Ti in the Ni matrix (T = 400 K); ML-DFT-r2SCAN; ΔG_seg at grain boundaries: -0.44 eV
Ca in Al at 450 K; ML-DFT-r2SCAN; ΔG_seg at grain boundaries: -1.12 eV
Ga in the Al matrix (T = 500 K); ML-DFT-r2SCAN; ΔG_seg at grain boundaries: -0.24 eV
Sb in Au at 550 K; ML-DFT-r2SCAN; ΔG_seg at grain boundaries: -0.36 eV
P in the Ti matrix (T = 900 K); ML-DFT-r2SCAN; ΔG_seg at grain boundaries: -0.65 eV
Br in the Cu matrix (T = 500 K); ML-DFT-r2SCAN; ΔG_seg at grain boundaries: -1.15 eV
Li in the Mo matrix (T = 650 K); ML-DFT-r2SCAN; ΔG_seg at grain boundaries: -0.58 eV
K in the Ti matrix (T = 550 K); ML-DFT-r2SCAN; ΔG_seg at grain boundaries: -0.53 eV
Pt in the Al matrix (T = 850 K); ML-DFT-r2SCAN; ΔG_seg at grain boundaries: -0.55 eV
Fe in Cu at 800 K; ML-DFT-r2SCAN; ΔG_seg at grain boundaries: -0.14 eV
Cd in the Co matrix (T = 900 K); ML-DFT-r2SCAN; ΔG_seg at grain boundaries: -0.66 eV
Y in the Ag matrix (T = 550 K); ML-DFT-r2SCAN; ΔG_seg at grain boundaries: -0.42 eV
Br in the Pd matrix (T = 500 K); ML-DFT-r2SCAN; ΔG_seg at grain boundaries: -0.80 eV
La in the Rh matrix (T = 650 K); ML-DFT-r2SCAN; ΔG_seg at grain boundaries: -1.80 eV
Ba in the W matrix (T = 400 K); ML-DFT-r2SCAN; ΔG_seg at grain boundaries: -3.05 eV
Tc in the Mo matrix (T = 450 K); ML-DFT-r2SCAN; ΔG_seg at grain boundaries: -0.42 eV
Li in the Ta matrix (T = 550 K); ML-DFT-r2SCAN; ΔG_seg at grain boundaries: -0.89 eV
Br in the Mo matrix (T = 500 K); ML-DFT-r2SCAN; ΔG_seg at grain boundaries: -1.78 eV
In in the Al matrix (T = 650 K); ML-DFT-r2SCAN; ΔG_seg at grain boundaries: -0.50 eV
Te in the Ni matrix (T = 700 K); ML-DFT-r2SCAN; ΔG_seg at grain boundaries: -0.92 eV
In in Au at 800 K; ML-DFT-r2SCAN; ΔG_seg at grain boundaries: -0.24 eV
Mn in Ni at 650 K; ML-DFT-r2SCAN; ΔG_seg at grain boundaries: -0.21 eV
N in the Ni matrix (T = 500 K); ML-DFT-r2SCAN; ΔG_seg at grain boundaries: -0.89 eV
As in Ru at 850 K; ML-DFT-r2SCAN; ΔG_seg at grain boundaries: -0.93 eV
Hf in the Al matrix (T = 850 K); ML-DFT-r2SCAN; ΔG_seg at grain boundaries: -0.32 eV
Tc in the Cu matrix (T = 450 K); ML-DFT-r2SCAN; ΔG_seg at grain boundaries: -0.30 eV
Tl in the Ag matrix (T = 600 K); ML-DFT-r2SCAN; ΔG_seg at grain boundaries: -0.24 eV
La in the Pt matrix (T = 650 K); ML-DFT-r2SCAN; ΔG_seg at grain boundaries: -1.39 eV
Cl in the Co matrix (T = 900 K); ML-DFT-r2SCAN; ΔG_seg at grain boundaries: -1.21 eV
Mn in the Pt matrix (T = 400 K); ML-DFT-r2SCAN; ΔG_seg at grain boundaries: 0.07 eV
Sc solute in hcp Co at 700 K; ML-DFT-r2SCAN; ΔG_seg at grain boundaries: -0.69 eV
Ta in Pd at 450 K; ML-DFT-r2SCAN; ΔG_seg at grain boundaries: -0.07 eV